Throughout this document, values are a machine-learned model's estimates of what the named functional would produce, not calculations or measurements. Some random noise has been added.

According to ML-HSE06 hybrid DFT, the complex binding energy (isolated defects minus complex) for neutral defects for Ru on Si's site next to Zr on Si's site in zinc-blende SiGe (F-43m, an ordered alloy) equals about 0.5 eV.
If you need the binding energy of the complex (energy cost of separating the pair) for neutral pair from neutral constituents for the phosphorus-sodium pair (P_{Si}–Na_{Si}) in zincblende SiGe (F-43m, no. 216, an ordered alloy), ML-HSE06 hybrid DFT gives 1.64 eV.
Our ML-HSE06 hybrid DFT estimate of the overall cluster binding energy (all species neutral, positive when more stable than the fully separated parts) for the dopant-decorated vacancy Sn2Ga2V in Si-I is 4.8 eV.
Note on a cluster of one Sn and three Se substituted next to a vacancy in Si-I: total binding energy (fully separated minus clustered, neutral charge states throughout) with ML-HSE06 hybrid DFT is 8.5 eV.
System: the Coᵢ–Cu_Si center in zinc blende Si₀.₅Ge₀.₅ (No. 216, an ordered alloy); functional: ML-HSE06 hybrid DFT; binding energy of the complex for neutral pair from neutral constituents (positive means attraction): about 1.42 eV.
In this work, the total neutral-cluster binding energy for the dopant-decorated vacancy Te2Sn2V in diamond-cubic Ge (Fd-3m) at the ML-HSE06 hybrid DFT level is 5.2 eV.
